Rough figures, taken from calculations and perturbed at random

ordered Hf$_{0.5}$Zr$_{0.5}$O$_{2}$ (space group No. 7), Sr-for-Hf substitution paired with a La-for-Zr substitution, ordered alloy phase
functional: approximate HSE06
E$_{b}$ (positive if bound) for Fermi energy at mid-gap: -0.38 eV

GaN, interstitial F atom paired with an O-for-N substitution
functional: approximate HSE06
remark: F_i can rearrange into a lower defect
E$_{b}$ (positive if bound) for O$_{N}^{•}$ + F$_{i}$′ → (O$_{N}$–F$_{i}$)$^{×}$: 1.02 eV

HfSiO$_{4}$ (space group No. 141), Si-on-Hf antisite defect paired with a B-for-Si substitution
functional: approximate HSE06
E$_{b}$ (positive if bound) for Fermi energy at the conduction band edge: -0.23 eV

wurtzite AlN (space group P63mc), Hf on Al's site next to Hf on Al's site
functional: approximate HSE06
E$_{b}$ (positive if bound) for Hf$_{Al}^{×}$ + Hf$_{Al}^{×}$ → (Hf$_{Al}$–Hf$_{Al}$)$^{×}$: 1.05 eV

theta-Al2O3 (space group C2/m), Hf on Al's site next to N on O's site
functional: approximate HSE06
remark: the host may rearrange around Hf_Al–N_O(+3)
E$_{b}$ (positive if bound) for Hf$_{Al}^{•}$ + N$_{O}^{••}$ → (Hf$_{Al}$–N$_{O}$)$^{•••}$: -0.79 eV

InGaZnO$_{4}$ (space group No. 10), vacancy on the Zn sublattice paired with a Mg-for-Zn substitution, ordered alloy phase
functional: approximate HSE06
remark: the host may rearrange around Mg_Zn–v_Zn(0); the host may rearrange around v_Zn(0)
E$_{b}$ (positive if bound) for neutral pair from neutral constituents: -0.38 eV

diamond cubic Si (space group Fd-3m), C on Si's site next to a vacancy of Si
functional: approximate HSE06
E$_{b}$ (positive if bound) for neutral pair from neutral constituents: 0.54 eV

beta-Si3N4 (space group P63/m), interstitial H next to interstitial H
functional: approximate HSE06
E$_{b}$ (positive if bound) for H$_{i}$′ + H$_{i}^{•}$ → (H$_{i}$–H$_{i}$)$^{×}$: 3.28 eV

baddeleyite-type HfO$_{2}$, Sn-for-Hf substitution paired with a Ca-for-Hf substitution
functional: approximate HSE06
remark: the host may rearrange around Ca_Hf–Sn_Hf(0); the host may rearrange around Ca_Hf(0)
E$_{b}$ (positive if bound) for Fermi level at the host's own trapped hole's level: 0 eV

α-quartz SiO$_{2}$, N-for-O substitution paired with a Ge-for-Si substitution
functional: approximate HSE06
E$_{b}$ (positive if bound) for Ge$_{Si}^{×}$ + N$_{O}^{•}$ → (Ge$_{Si}$–N$_{O}$)$^{•}$: 0.17 eV

C (space group No. 227), substitutional Sn impurity paired with a substitutional S impurity
functional: approximate HSE06
E$_{b}$ (positive if bound) for Fermi energy at mid-gap: -1 eV

4H-SiC, vacancy on the Si sublattice paired with a P-for-Si substitution
functional: approximate HSE06
remark: P_Si–v_Si can rearrange into a lower defect; v_Si can rearrange into a lower defect
E$_{b}$ (positive if bound) for P$_{Si}^{•}$ + V$_{Si}$′′′ → (P$_{Si}$–V$_{Si}$)′′: 2.12 eV